Task: estimate the ML-r2SCAN result for a (111) slab of AgNO₃ (No. 62).
Answer: tensile surface stress averaged over directions 0.2 N/m

Task: estimate the ML-r2SCAN result for ZrV2AuN (P4/mmm).
Answer: states at Fermi level with spin-orbit coupling 0.35 per eV per atom

Task: estimate the ML-r2SCAN shifted to the HSE06 gap with spin–orbit coupling result for K₂AcBiTe₄ (No. 10).
Answer: estimated onset above band gap 0.13 eV

Q: What does ML-r2SCAN give for MgTi₂Fe₈As (No. 160)?
A: The volume is 13 Å³ per atom.

Q: What does ML-r2SCAN+rVV10 give for C₅H₇CaCl₂N₃O₃ (No. 2)?
A: The distance to the next valence band is 0.01 eV.

Q: What does ML-r2SCAN+rVV10 give for Si₃Te₄ (No. 166)?
A: The zero point energy is 27 meV/atom.

Q: What does ML-r2SCAN give for Sr4Pd3Hg (Pmm2)?
A: The interband ε2 (5 eV) is 3.0.

Task: estimate the ML-r2SCAN result for Nb₁₀Fe₂Sn₈Ge (No. 162).
Answer: reflectance (550 nm) 51 %

Task: estimate the ML-r2SCAN+rVV10 result for Ca₂PdO₂I₂ (No. 139).
Answer: formation energy with spin-orbit coupling -2.0 eV/atom

Q: What does ML-r2SCAN give for Y₆Ru₂In (No. 71)?
A: The least unscreened plasma energy over polarisations is 1.5 eV.

Task: estimate the ML-HSE06 result for a (001) slab of Ag₂InAlSe₃S (No. 1) (from the bulk band edges).
Answer: electron affinity 4.5 eV

Q: What does ML-r2SCAN+rVV10 give for Li₄BeCdPt₂Se₄ (No. 155)?
A: The electron mass (along c) is 0.4 m_e.

Task: estimate the ML-r2SCAN+U and HSE06 result for SrMnTeO₆ (No. 149).
Answer: refractive index 2.0

Task: estimate the ML-r2SCAN+rVV10 result for Cs₃TaTe₂S₂ (No. 42).
Answer: distance to the next valence band 0.15 eV

Q: What does ML-r2SCAN give for LiCr₂Ag₆B₁₂ (No. 89)?
A: The vibrational free energy (50 K) is 78 meV/atom.

Task: estimate the ML-r2SCAN result for ThNiRhAl₂ (No. 129).
Answer: interband ε2 (5 eV) 8.1

Q: What does ML-r2SCAN give for Li₂Ti₃Ge₈ (No. 200)?
A: The cohesive energy is 4.0 eV/atom.

Task: estimate the ML-r2SCAN result for SrMgPt₂In (No. 119).
Answer: least unscreened plasma energy over polarisations 5.0 eV

Q: What does ML-r2SCAN+U shifted to the HSE06 gap give for MgAg2Si4O12 (R3m)?
A: The estimated onset above band gap is 0.08 eV.

Task: estimate the ML-r2SCAN+rVV10 result for AgSiTe₂ (No. 129).
Answer: interband ε2 (1.25 eV) 6

Task: estimate the ML-r2SCAN result for Fe2Cr2Ga (Pm).
Answer: largest spin moment within a sphere 2.9 μB

Task: estimate the ML-r2SCAN+U and HSE06 result for Mg2MnO4 (P4122).
Answer: refractive index 2.0

Task: estimate the ML-r2SCAN result for NiSnAl (No. 31).
Answer: interband ε2 (3 eV) 19

Task: estimate the ML-r2SCAN+rVV10 shifted to the HSE06 gap result for RbTl₂CuS₂ (No. 139).
Answer: refractive index at 589 nm (across c) 3.3